ML estimates for materials that may not exist (not calculations).

We ran ML-r²SCAN+rVV10 on the (102) facet of tetragonal BaY2MnS5 (space group I4/mcm, No. 140) and found that its surface energy per unit area is 0.83 J m⁻².
When the (107) surface of LaMnSiB3 (space group I4/mmm) is calculated with ML-r2SCAN meta-GGA, the surface energy per unit area is 1.58 J m⁻².
When the (11-20) facet of trigonal Mg15Al2N2 (space group P3m1, No. 156) is calculated with ML-r2SCAN meta-GGA, the surface energy per unit area is 0.77 J m⁻².
We ran ML-r2SCAN meta-GGA on the (103) facet of tetragonal ZrCuB3 (space group I4mm, No. 107) and found that its surface energy per unit area is 2.21 J m⁻².
When the (20-1) facet of monoclinic TaRhH4 (space group P2/m, No. 10) is calculated with ML-r2SCAN meta-GGA, the surface energy per unit area is 0.70 J m⁻².
When the (01-12) facet of rhombohedral NaTaO3 (sodium tantalate) (space group R-3, No. 148) is calculated with ML-r²SCAN+rVV10, the surface energy per unit area is 0.94 J m⁻².
We ran ML-r2SCAN meta-GGA on the (20-1) surface of Sr2RhCu (space group P21/m) and found that its surface energy per unit area is 0.56 J m⁻².
We ran ML-r²SCAN+U on the (100) facet of orthorhombic LaInO3 (lanthanum indate) (space group Pnma, No. 62) and found that its surface energy per unit area is 1.21 J m⁻².
We ran ML-r²SCAN+rVV10 on the (110) facet of tetragonal CdSnP2 (cadmium tin phosphide) (space group I-42d, No. 122) and found that its surface energy per unit area is 0.82 J m⁻².
We ran ML-DFT (PBEsol) on the (210) facet of cubic Li4Bi2O (space group Fd-3m, No. 227) and found that its surface energy per unit area is 0.44 J m⁻².
We ran ML-r2SCAN meta-GGA on the (10-4) facet of monoclinic CsNa3Ga2S5 (space group P2_1/c, No. 14) and found that its surface energy per unit area is 0.31 J m⁻².
When the (01-12) facet of rhombohedral Pa2HfO7 (space group R-3m, No. 166) is calculated with ML-r2SCAN meta-GGA, the surface energy per unit area is 0.94 J m⁻².
We ran ML-r2SCAN meta-GGA on the (001) facet of tetragonal Sr2Rh4Bi3Sb (space group P-4m2, No. 115) and found that its surface energy per unit area is 0.81 J m⁻².
We ran ML-r2SCAN meta-GGA on the (310) facet of tetragonal NiAuSn (space group I4/mmm, No. 139) and found that its surface energy per unit area is 0.96 J m⁻².
When the (10-1) facet of monoclinic MgSb2 (space group P2_1/m, No. 11) is calculated with ML-r²SCAN+rVV10, the surface energy per unit area is 0.46 J m⁻².
We ran ML-r2SCAN meta-GGA on the (001) facet of tetragonal ScSbSe (space group P4/nmm, No. 129) and found that its surface energy per unit area is 0.37 J m⁻².
We ran ML-DFT (PBEsol) on the (100) facet of monoclinic GdAl (space group C2, No. 5) and found that its surface energy per unit area is 1.15 J m⁻².
When the (001) facet of monoclinic Gd3SbPb2C2O13 (space group P2_1/c, No. 14) is calculated with ML-r2SCAN meta-GGA, the surface energy per unit area is 0.66 J m⁻².
We ran ML-DFT (PBEsol) on the (102) surface of TaLi3C (space group Pnma) and found that its surface energy per unit area is 0.77 J m⁻².
We ran ML-r2SCAN meta-GGA on the (110) surface of ScFeZn4 (space group F-43m) and found that its surface energy per unit area is 1.40 J m⁻².
When the (001) surface of Sc3SbAs (space group P4/nmm) is calculated with ML-r2SCAN meta-GGA, the surface energy per unit area is 0.54 J m⁻².
When the (110) surface of LiSc3Rh8Zr4 (space group Pm-3m) is calculated with ML-r2SCAN meta-GGA, the surface energy per unit area is 1.74 J m⁻².
When the (11-23) facet of rhombohedral Mn2Al2C3 (space group R-3m, No. 166) is calculated with ML-r2SCAN meta-GGA, the surface energy per unit area is 1.40 J m⁻².
When the (100) surface of La12Bi3AsO28 (space group C2/m) is calculated with ML-r2SCAN meta-GGA, the surface energy per unit area is 0.82 J m⁻².
When the (100) facet of orthorhombic RbGaS (space group Ccc2, No. 37) is calculated with ML-r2SCAN meta-GGA, the surface energy per unit area is 0.23 J m⁻².
We ran ML-r²SCAN+rVV10 on the (101) facet of monoclinic ZnZrNb2O8 (space group P2, No. 3) and found that its surface energy per unit area is 1.40 J m⁻².
When the (10-11) facet of hexagonal BaSrGa2Ge2 (space group P6_3/mmc, No. 194) is calculated with ML-r²SCAN+D4, the surface energy per unit area is 0.74 J m⁻².
We ran ML-r2SCAN meta-GGA on the (0001) facet of hexagonal RbPt3HgPb4 (space group P6/mmm, No. 191) and found that its surface energy per unit area is 0.22 J m⁻².
We ran ML-r²SCAN+rVV10 on the (11-20) surface of Ba11ZnAgAu6 (space group P3m1) and found that its surface energy per unit area is 0.49 J m⁻².
When the (100) facet of cubic Pd7Cu (space group Fm-3m, No. 225) is calculated with ML-r2SCAN meta-GGA, the surface energy per unit area is 1.79 J m⁻².
When the (10-1) facet of triclinic ScInO4 (space group P-1, No. 2) is calculated with ML-r2SCAN meta-GGA, the surface energy per unit area is 1.00 J m⁻².
We ran ML-r2SCAN meta-GGA on the (10-11) facet of hexagonal Mn2Tl (space group P6_3/mmc, No. 194) and found that its surface energy per unit area is 0.89 J m⁻².